# Learned estimates of DFT results

ML-DFT (r2SCAN) run on (132) MnMg₂ surface in Cmme finished: surface formation energy = 0.98 J m⁻²
ML-DFT (r2SCAN) run on ThRh3Au2 in Cmmm, (010) surface finished: surface formation energy = 1.43 J m⁻²
ML-DFT (r2SCAN) run on (011) Ba₅Sr₈Bi₂Ru₂O₂₂ surface in P1̄ finished: surface formation energy = 0.78 J m⁻²
ML-DFT (r2SCAN) run on UCu2Hf2 in I4/mmm, (101) surface finished: surface formation energy = 1.97 J m⁻²